# Neural-network predictions (not simulated directly)

crystal & symmetry & theory & direct absorption edge (α = 1 μm⁻¹) [eV] \\
\hline
Cs₄Y₄Zr₂Bi₂Te₃Se₁₂ & P1̄ & ML-r2SCAN+rVV10 shifted to the HSE06 gap & 2.1 \\
Rb₂SrCr₂O₈ & R3̄m & ML-r2SCAN shifted to the HSE06 gap & 4.5 \\
Sr₂Bi₂Te₃As₂O₅ & Fmm2 & ML-r2SCAN+rVV10 shifted to the HSE06 gap & 1.4 \\
K4LiPr3ScPb3Br23 & P-31c & ML-r2SCAN+rVV10 shifted to the HSE06 gap & 4.5 \\
In(TeO₄)F & C2/m & ML-r2SCAN shifted to the HSE06 gap & 4.2 \\
C₂₂H₁₄B₄O₄ & P1̄ & ML-r2SCAN+rVV10 shifted to the HSE06 gap & 2.8 \\
CaSc₂HfS₆ & P321 & ML-r2SCAN+rVV10 shifted to the HSE06 gap & 3.0 \\
As₃NS₃ & C2/c & ML-r2SCAN+rVV10 shifted to the HSE06 gap & 2.0 \\
RbNaUCl₆ & P3̄1c & ML-r2SCAN+U shifted to the HSE06 gap & 4.7 \\
K4Ho3BiS8 & R-3m & ML-r2SCAN+rVV10 shifted to the HSE06 gap & 3.7 \\
Mg₂TiSbO₆ & P1 & ML-r2SCAN+U shifted to the HSE06 gap & 2.1 \\
Li₂BeGeSe₄ & I4̄ & ML-r2SCAN shifted to the HSE06 gap & 3.2 \\
Pd₂MgBr₅ & P2₁/c & ML-r2SCAN+U shifted to the HSE06 gap & 1.9 \\
Na₄GeO₄ & P4₂/nmc & ML-r2SCAN+rVV10 shifted to the HSE06 gap & 4.9 \\
CaAcPH2 & Cmcm & ML-r2SCAN shifted to the HSE06 gap & 1.7 \\
Tl₃MgIn₃Br₈ & R3̄m & ML-r2SCAN+rVV10 shifted to the HSE06 gap & 2.7 \\
BaZrF₆ & Fm3̄m & ML-r2SCAN shifted to the HSE06 gap & 9.3 \\
Si₂Pb₃Se₁₀O₂₀ & P2/m & ML-r2SCAN shifted to the HSE06 gap & 4.2 \\
SrCd₂O₃ & Cc & ML-r2SCAN shifted to the HSE06 gap & 2.1 \\
Mo₂HfF₆ & P3̄m1 & ML-r2SCAN+rVV10 shifted to the HSE06 gap & 2.4 \\
SrAlON & Pca2₁ & ML-r2SCAN shifted to the HSE06 gap & 4.1 \\
C₁₂H₄₄Cl₆N₆Ca₄ & P6₄22 & ML-r2SCAN+rVV10 shifted to the HSE06 gap & 6.7 \\
C₇H₈Fe₂O₂ & P1̄ & ML-r2SCAN+rVV10 shifted to the HSE06 gap & 4.0 \\
CsMnInCl₄ & P2₁/m & ML-r2SCAN+U+rVV10 shifted to the HSE06 gap & 4.2 \\
Na2Mn3(P2O7)2 & Pna21 & ML-r2SCAN+U shifted to the HSE06 gap & 5.9 \\
KTeOF₅ & P4/nmm & ML-r2SCAN shifted to the HSE06 gap & 5.7 \\
Na2SrP2O7 & P-1 & ML-r2SCAN shifted to the HSE06 gap + SOC & 7.3 \\
Na₂Cu₂CeS₄ & C2/m & ML-r2SCAN shifted to the HSE06 gap & 1.6 \\
Na₂CuO₂ & C2/m & ML-r2SCAN+U shifted to the HSE06 gap & 3.3 \\
AgNbF₇ & I4̄2d & ML-r2SCAN shifted to the HSE06 gap & 3.2 \\
PbHCl₃ & P1̄ & ML-r2SCAN+U+rVV10 shifted to the HSE06 gap & 4.9 \\
C₁₆H₁₅CdClNb₂O₂S & P1̄ & ML-r2SCAN+rVV10 shifted to the HSE06 gap & 3.2 \\